According to ML-HSE06 with spin–orbit coupling, the junction between ZnO and InAlN (In fraction 0.25), (0001) orientation, at the in-plane lattice constant of In₀.₃₇₅Al₀.₆₂₅N (remark: this method failed a lab check) has a valence band offset (ZnO relative to In₀.₂₅Al₀.₇₅N) of 0.26 eV.
At the ML-HSE06 with spin–orbit coupling level, the junction between GaAsSb (Sb fraction 0.125) and In₀.₅Al₀.₃₇₅Ga₀.₁₂₅As, (110) orientation, at the in-plane lattice constant of AlAs₀.₅Sb₀.₅ (remark: this method failed a lab check) shows a valence band offset (GaAs₀.₈₇₅Sb₀.₁₂₅ relative to In₀.₅Al₀.₃₇₅Ga₀.₁₂₅As) of 0.43 eV.
According to ML-HSE06 with spin–orbit coupling, the junction between Al₀.₇₅Ga₀.₂₅As₀.₇₅Sb₀.₂₅ and Si, (001) orientation, at the in-plane lattice constant of Si₀.₆₅₆₂₅Ge₀.₃₄₃₇₅ (remark: this method failed a lab check) has a valence band offset (Al₀.₇₅Ga₀.₂₅As₀.₇₅Sb₀.₂₅ relative to Si) of 0.39 eV.
At the ML-HSE06 with spin–orbit coupling level, Cd0.25Mg0.75Se/Al0.4375Ga0.5625As0.3125Sb0.6875 on InP(001) (remark: this method failed a lab check) shows a valence band offset (Cd₀.₂₅Mg₀.₇₅Se relative to Al₀.₄₃₇₅Ga₀.₅₆₂₅As₀.₃₁₂₅Sb₀.₆₈₇₅) of -1.97 eV.
At the ML-HSE06 with spin–orbit coupling level, the junction between GaSb and GaAsP (P fraction 0.8125), (001) orientation, at the in-plane lattice constant of GaAs₀.₁₈₇₅P₀.₈₁₂₅ (remark: this method failed a lab check) shows a valence band offset (GaSb relative to GaAs₀.₁₈₇₅P₀.₈₁₂₅) of 1.66 eV.
According to ML-HSE06 with spin–orbit coupling, the junction between ZnMgS (Zn fraction 0.6875) and ZnSeTe (Te fraction 0.1875), (110) orientation, at the in-plane lattice constant of GaP₀.₉₃₇₅Sb₀.₀₆₂₅ (remark: this method failed a lab check) has a valence band offset (Zn₀.₆₈₇₅Mg₀.₃₁₂₅S relative to ZnSe₀.₈₁₂₅Te₀.₁₈₇₅) of -1.47 eV.
At the ML-HSE06 with spin–orbit coupling level, the junction between AlP and In₀.₃₁₂₅Al₀.₆₈₇₅As₀.₅₆₂₅Sb₀.₄₃₇₅, (001) orientation, at the in-plane lattice constant of InP (remark: this method failed a lab check) shows a valence band offset (AlP relative to In₀.₃₁₂₅Al₀.₆₈₇₅As₀.₅₆₂₅Sb₀.₄₃₇₅) of -0.82 eV.
At the ML-HSE06 with spin–orbit coupling level, the junction between In₀.₁₈₇₅Al₀.₇₅Ga₀.₀₆₂₅As and In₀.₃₁₂₅Al₀.₆₈₇₅As₀.₃₇₅P₀.₆₂₅, (001) orientation, at the in-plane lattice constant of GaAs₀.₄₃₇₅P₀.₅₆₂₅ (remark: this method failed a lab check) shows a valence band offset (In₀.₁₈₇₅Al₀.₇₅Ga₀.₀₆₂₅As relative to In₀.₃₁₂₅Al₀.₆₈₇₅As₀.₃₇₅P₀.₆₂₅) of 0.30 eV.
At the ML-HSE06 with spin–orbit coupling level, the junction between Al₀.₀₆₂₅Ga₀.₉₃₇₅As₀.₃₁₂₅P₀.₆₈₇₅ and AlGaP (Al fraction 0.625), (110) orientation, at the in-plane lattice constant of Al₀.₃₇₅Ga₀.₆₂₅As₀.₇₅P₀.₂₅ (remark: this method failed a lab check) shows a valence band offset (Al₀.₀₆₂₅Ga₀.₉₃₇₅As₀.₃₁₂₅P₀.₆₈₇₅ relative to Al₀.₆₂₅Ga₀.₃₇₅P) of 0.46 eV.
According to ML-HSE06 with spin–orbit coupling, the junction between SiGe (Ge fraction 0.125) and SiGe (Ge fraction 0.9375), (001) orientation, at the in-plane lattice constant of Si₀.₀₃₁₂₅Ge₀.₉₆₈₇₅ (remark: this method failed a lab check) has a valence band offset (Si₀.₈₇₅Ge₀.₁₂₅ relative to Si₀.₀₆₂₅Ge₀.₉₃₇₅) of -0.42 eV.
At the ML-HSE06 with spin–orbit coupling level, the junction between GaAsSb (Sb fraction 0.8125) and GaAs, (110) orientation, at the in-plane lattice constant of AlP (remark: this method failed a lab check) shows a valence band offset (GaAs₀.₁₈₇₅Sb₀.₈₁₂₅ relative to GaAs) of 1.04 eV.
According to ML-HSE06 with spin–orbit coupling, the junction between GaAsSb (Sb fraction 0.6875) and InAlAs (In fraction 0.6875), (110) orientation, at the in-plane lattice constant of InP (remark: this method failed a lab check) has a valence band offset (GaAs₀.₃₁₂₅Sb₀.₆₈₇₅ relative to In₀.₆₈₇₅Al₀.₃₁₂₅As) of 0.69 eV.
At the ML-HSE06 with spin–orbit coupling level, the junction between InP and MgSTe (Te fraction 0.4375), (110) orientation, at the in-plane lattice constant of InP (remark: this method failed a lab check) shows a valence band offset (InP relative to MgS₀.₅₆₂₅Te₀.₄₃₇₅) of 0.49 eV.
At the ML-HSE06 with spin–orbit coupling level, Al0.8125Ga0.1875P/AlP0.9375Sb0.0625 on GaAs(001) (remark: this method failed a lab check) shows a valence band offset (Al₀.₈₁₂₅Ga₀.₁₈₇₅P relative to AlP₀.₉₃₇₅Sb₀.₀₆₂₅) of -0.14 eV.
At the ML-HSE06 with spin–orbit coupling level, GaAs0.8125P0.1875/GaAs0.875P0.125 on GaAs(001) (remark: this method failed a lab check) shows a valence band offset (GaAs₀.₈₁₂₅P₀.₁₈₇₅ relative to GaAs₀.₈₇₅P₀.₁₂₅) of -0.02 eV.
At the ML-HSE06 with spin–orbit coupling level, the junction between In₀.₉₃₇₅Al₀.₀₆₂₅As₀.₉₃₇₅Sb₀.₀₆₂₅ and InGaAs (In fraction 0.625), (001) orientation, at the in-plane lattice constant of GaSb (remark: this method failed a lab check) shows a valence band offset (In₀.₉₃₇₅Al₀.₀₆₂₅As₀.₉₃₇₅Sb₀.₀₆₂₅ relative to In₀.₆₂₅Ga₀.₃₇₅As) of -0.09 eV.